Learned estimates of DFT results (not calculations):

Compound, Symmetry, Theory, Bulk elastic modulus [GPa]
Ge3OS5, P21/m, ML-r2SCAN+rVV10, 22.1
LiYMo6Se8, P1, ML-r2SCAN, 67
H27C14N4Cl3O3, P-1, ML-r2SCAN, 12.8
TlZnI3, Pnma, ML-r2SCAN, 13.2